| Formula | Symmetry | System | Theory | Formation energy [eV] |
|---|---|---|---|---|
| monoclinic SmGaSn₂O₇ | No. 14 | neutral missing oxygen atom, O-rich | ML-HSE06 | 3.93 |
| tetragonal Zn₅In₂Te₈ | No. 119 | neutral missing tellurium atom, Te-rich | ML-r2SCAN+rVV10 | 2.09 |
| AsO2 | Pmma | neutral As vacancy, As-rich | ML-r2SCAN+U | 6.19 |
| LaAg2In | Fm-3m | neutral Ag vacancy, Ag-rich | ML-r2SCAN+rVV10 | 0.39 |
| orthorhombic Nd₃SbO₇ | No. 63 | neutral missing oxygen atom, O-rich | ML-r2SCAN | 3.88 |
| orthorhombic Ti₄C₂S | No. 63 | neutral missing carbon atom, C-rich | ML-r2SCAN | 2.41 |
| hexagonal BaPtSi₃ | No. 187 | neutral missing silicon atom, Si-rich | ML-r2SCAN | 0.49 |
| tetragonal GeO₂ | No. 92 | neutral missing oxygen atom, O-rich | ML-r2SCAN | 3.33 |
| LaHf6P9 | P-31m | neutral P vacancy, P-rich | ML-PBEsol | 2.70 |
| monoclinic Tl₅ScNi₄O₁₅ | No. 8 | neutral missing oxygen atom, O-rich | ML-r2SCAN | 0.78 |
| orthorhombic Li₃CuS₈ | No. 18 | neutral missing lithium atom, Li-rich | ML-r2SCAN | 2.96 |
| tetragonal AuGaSe₂ | No. 122 | neutral missing selenium atom, Se-rich | ML-r2SCAN | 1.82 |
| monoclinic MgGd₄Al₆O₁₆ | No. 5 | neutral missing oxygen atom, O-rich | ML-r2SCAN | 6.71 |
| hexagonal Y₅H₃ | No. 193 | neutral missing yttrium atom, Y-rich | ML-r2SCAN | 1.86 |
| monoclinic HfAs₂O₇ | No. 4 | neutral missing oxygen atom, O-rich | ML-r2SCAN | 2.36 |
| Hf5CN4 | I4/m | neutral N vacancy, N-rich | ML-r2SCAN | 3.59 |
| orthorhombic GaCu₃Se₄ | No. 31 | neutral missing copper atom, Cu-rich | ML-r2SCAN | 1.33 |
| InB3S6 | C2 | neutral S vacancy, S-rich | ML-r2SCAN | 2.04 |
| rhombohedral CdHfN₂ | No. 166 | neutral missing nitrogen atom, N-rich | ML-r2SCANh | 2.67 |
| monoclinic Er₂Ir₂Ga | No. 15 | neutral missing erbium atom, Er-rich | ML-r2SCAN | 3.54 |
| orthorhombic TiNb₂V₉B₈C₄ | No. 65 | neutral missing carbon atom, C-rich | ML-r2SCAN | 1.41 |
| tetragonal Ti₈Co | No. 139 | neutral missing cobalt atom, Co-rich | ML-r2SCAN | 1.88 |
| orthorhombic LaInO₃ | No. 62 | neutral missing oxygen atom, O-rich | ML-r2SCAN | 4.95 |
| monoclinic KLi₂Tl₃Cu₂In₂S₁₀ | No. 5 | neutral missing copper atom, Cu-rich | ML-r2SCAN | 1.27 |